# Values estimated by a neural network for real and hypothetical materials (not first-principles results)

When Sr3GaHO4 [P-1] is calculated with ML-hybrid DFT (HSE06), the predicted bandgap is 5.19 eV.